Ga0.5In0.5As/In0.625Al0.3125Ga0.0625P heterojunction, pseudomorphic on InP(001) by ML-HSE06 + spin-orbit coupling (remark: this method failed a lab check) → conduction band lineup (In0.625Al0.3125Ga0.0625P measured from In0.5Ga0.5As) 0.70 eV
InSb0.3125As0.6875/In0.875Ga0.125As0.5625P0.4375 heterojunction, pseudomorphic on GaSb(001) by ML-HSE06 + spin-orbit coupling (remark: this method failed a lab check) → conduction band lineup (In0.875Ga0.125As0.5625P0.4375 measured from InAs0.6875Sb0.3125) 0.09 eV